Estimates, from a fitted model

Table. ML-estimated polycrystalline shear modulus [gigapascals].
CaSmFeO4 = 68
Ru2O3 = 95
Mn0.0727V0.8363C2 = 131
LiCuCl3 = 9.1
TaRe2 = 116
ZrIrCo = 92
Ca0.98Sr0.02CO3 = 34.0
ZnCo3Rh4 = 92
NaZnH3 = 15.8
In0.94Zn0.06Sb = 21.8
Sm2CuGe4O12 = 41.3
FePt0.74Ni0.26 = 83
Fe17Si2C4 = 80
AlPMo = 105
Cs8.5Li1.5Ge2O9 = 9.9
Na3Ru2I9 = 5.8